Machine-learning estimates, not calculations

A complex of the N vacancy and Nb at a site normally held by Al at nearest-neighbour separation in wurtzite AlN was studied in ML-predicted HSE06 (remark: shallow levels aren't counted), where its ε(0/-1) − E_V equals 4.21 eV.
Within ML-HSE06, N occupying one O site in the first coordination shell of the Mg_Zn substitutional defect in wurtzite ZnO in P63mc (remark: shallow levels aren't counted) is found to have a E(0/-1) − E_VBM of 1.56 eV.
A nearest-neighbor pair of interstitial N and Sn substituting for Hf in monoclinic HfO2 was studied in surrogate HSE06 (remark: shallow levels aren't counted), where its -3/-5 charge-state transition energy above the VBM equals 5.12 eV.
Within estimated HSE06, Ta occupying one Hf site immediately neighbouring a single F interstitial in HfZrO4 in Pc (an ordered alloy) (remark: shallow levels aren't counted) is found to have a +1/0 ionization level above the VBM of 0.98 eV.
Pt occupying one C site adjacent to H at an interstitial site in 4H-SiC was studied in ML-predicted HSE06 (remark: shallow levels aren't counted), where its thermodynamic 0/-1 level above the valence band equals 2.07 eV.
Within estimated HSE06, a nearest-neighbor pair of Mg replacing an Al atom and substitutional Mg on the Al sublattice in alpha-Al2O3 (remark: shallow levels aren't counted) is found to have a thermodynamic charge transition level (-1/-2) from the valence band of 1.44 eV.
Within surrogate HSE06, zinc replacing a zirconium atom paired with a zinc atom occupying a zirconium site in zircon, ZrSiO4 (remark: shallow levels aren't counted) is found to have a 0/-1 level relative to the VBM of 0.92 eV.
K on Si's site next to interstitial Mn in hafnon (HfSiO4) was studied in ML-estimated HSE06 (remark: shallow levels aren't counted), where its transition level above valence band (+3/+2) equals 1.12 eV.
Within ML-predicted HSE06, the Ca_Zr-Co_i pair in monoclinic ZrO2 (remark: shallow levels aren't counted) is found to have a transition level for +1/0 relative to the VBM of 1.72 eV.
The Te_O-F_i complex in rutile GeO2 was studied in ML-HSE06 (remark: shallow levels aren't counted), where its +3/+1 ionization level above the VBM equals 0.93 eV.
Within surrogate HSE06, a nearest-neighbor pair of interstitial silicon and a scandium atom occupying a silicon site in α-quartz SiO2 in P3221 (remark: shallow levels aren't counted) is found to have a +3/+2 ionization level above the VBM of 0.08 eV.
A Mn_Ga substitution paired with Mn replacing a Ga atom in wurtzite GaN was studied in surrogate HSE06 (remark: shallow levels aren't counted), where its 0/-1 level, VBM-referenced equals 1.69 eV.
Within ML-estimated HSE06, a complex of a C interstitial and a Cr atom at an interstitial site in diamond cubic Si in Fd-3m (remark: shallow levels aren't counted) is found to have a +1/0 ionization level above the VBM of 0.25 eV.
The nearest-neighbour configuration of W on the Y sublattice and the B_Y substitutional defect in bixbyite Y2O3 was studied in surrogate HSE06 (remark: shallow levels aren't counted), where its transition level for +4/+3 relative to the VBM equals 0.1 eV.
A single P atom replacing O adjacent to an extra Mg atom between lattice sites in periclase (MgO) was studied in ML-predicted HSE06 (remark: shallow levels aren't counted), where its ε(+5/+3) referenced to the valence band edge equals 0.49 eV.
Within surrogate HSE06, the Ga_Si substitutional defect in the first coordination shell of As at a site normally held by N in β-Si3N4 (remark: shallow levels aren't counted) is found to have a ε(0/-1) above the valence band maximum of 2.16 eV.
Sn occupying one In site directly beside an extra Mn atom between lattice sites in InGaZnO4 in P2/m (an ordered alloy) was studied in surrogate HSE06 (remark: shallow levels aren't counted), where its position of the +4/+3 level above the VBM equals 0.63 eV.